Estimates, from a fitted model

For each compound: ML-estimated index n; ML-estimated formation enthalpy [eV/atom]; ML-estimated Debye temperature Θ_D [kelvin]; ML-estimated volume per atom [Å³]; ML-estimated bulk modulus [GPa]
NbZnCuBr9: 2.14 -0.91 129 30 11
Ho0.6Tl0.4FeO3: 2.45 -2.23 428 11.5 180
K4Ba4Cr6PbO25: 1.92 -2.25 276 16.3 39
LiBiTiO4: 2.29 -2.38 375 12.5 72
Zn0.9519Hg0.0501S0.97Sb0.028: 2.33 -0.96 321 20 74
NaVN2: 2.78 -0.79 486 13.1 78
Ga0.99Dy0.01HO2: 1.83 -1.84 602 8.3 130
CdH12I4N2O2: 1.79 -0.64 172 16.1 15
RbF2: 1.47 -1.98 184 19.3 22
Na3MoNO7: 1.63 -1.63 324 13.3 33
IrBr2.55Cl0.45: 2.44 -0.47 142 26 24
GdNaMo2O8: 1.97 -2.52 333 13.6 80
F2: 1.41 -0.22 157 15.2 4.0
NdLuO3: 2.10 -3.83 401 14.2 160
K2Al3LiW2O12: 1.74 -2.73 402 14.0 70
Zn1.685In0.884Lu1.326S5 (P63mc, #186): 2.46 -1.39 267 22 65